ML-r2SCAN+rVV10 gives a-Te-Se-As (45 at.% Se and 5 at.% As, balance Te) (remark: a learned potential made the glass) a density of 5.15 g/cm³. ML-r2SCAN+D4 gives Nb₉Se (No. 38) a shear elastic modulus of 42.0 GPa. ML-r2SCAN+U and HSE06 predicts that MoCr₂Sr₃O₉ (No. 194) has a static dielectric constant ε0 of 24.0. ML-r2SCANh gives RhPdSrO₆ (No. 149) a static dielectric constant ε0 of 16.9. ML-r2SCAN predicts that LiSr4W2N7 (P1) has a CBM effective mass of 1.28 m_0. ML-r2SCAN+rVV10 predicts that a-Ta-Zn-Sr-O (cation ratio Ta:Zn:Sr = 80:14:6) (remark: a learned potential made the glass) has a formation energy per atom of -2.94 eV per atom. ML-r2SCAN+rVV10 predicts that the (102) AlInCu₂P₄ surface (No. 82) has a surface energy of 0.91 J m⁻². ML-HSE06 predicts that SnAgNClF₅ (No. 11) has a predicted bandgap of 3.74 eV. ML-r2SCAN+rVV10 with HSE06 band edges gives the BaO-terminated BaSnO₃ (001)/Na (110) interface an n-type SBH of -0.58 eV. ML-PBEsol predicts that the (012) Ga₉Pd₂Lu₃ surface (No. 71) has a surface energy of 1.22 J m⁻². ML-r2SCAN predicts that RbSbSe2 (C2/c) (at 300 K) has a κL (isotopically pure) of 0.65 W/(m·K). ML-r2SCAN gives Fe₂Pd (No. 12) a free-carrier plasma frequency of 6.05 eV. ML-r2SCAN gives TiV5Ga2 (Cmme) a ΔHf of -0.22 eV per atom. ML-r2SCAN+D4 predicts that Bi₆Sm₂Se₅S₇ (No. 8) has a shear elastic modulus of 20.0 GPa. ML-r2SCAN+rVV10 predicts that BaCuTaSe4 (P21/m) has a compression modulus of 26.9 GPa. ML-HSE06+D3 predicts that Al₂Te₂Se (No. 166) has a high-frequency relative permittivity of 8.2.